crystal; symmetry; method; remark; result
melt-quenched amorphous tin indium zinc gallium oxide (Sn0.54In0.29Zn0.09Ga0.08O1.725); -; ML-r2SCAN with HSE06's shift; "a learned potential made the glass; this method failed a lab check"; refractive index at 633 nm 2.083
K3IrF7; Cm; ML-r2SCAN; -; distance to the next valence band of its spin 0.021 eV
La16Sc8Cu6Si3; P3m1; ML-r2SCAN; -; highest plasma frequency 1.49 eV
Ag1 Cu2 Ge1; Fm-3m, cubic; ML-r2SCAN; -; mean interband ε2 from 800 to 2500 nm 14.8
melt-quenched amorphous (La0.5Ga0.38Al0.12)2O3; -; ML-r2SCAN+rVV10; a learned potential made the glass; mean coordination of the cations 5.56
C14H10N4O4; P-1; ML-r2SCAN; -; hydrostatic bulk modulus 10 GPa
SrMo2(PO4)2; P21/c; ML-r2SCAN+U; -; electron mass (along c) 4.7 m_e
Au1 O1 S1 Y1; P4/nmm, tetragonal; ML-r2SCAN; -; estimated least direct gap slope with log volume -1.58 eV